ML-r2SCAN+rVV10 predicts that the Rh(111)/Zr-terminated ZrB<sub>2</sub>(0001) interface (remark: this method failed a lab check) has a work of separation of 5.90 J/m². ML-r2SCAN+rVV10 predicts that the Os(0001)/NaF(110) interface (remark: this method failed a lab check) has a work of separation of 0.60 J/m². ML-r2SCAN+rVV10 gives the Pd(111)/LaGaO<sub>3</sub>(100) interface (remark: this method failed a lab check) a work of separation of 1.42 J/m². ML-r2SCAN+rVV10 predicts that the CuZn(110)/MgO(001) interface (remark: this method failed a lab check) has a work of separation of 0.61 J/m².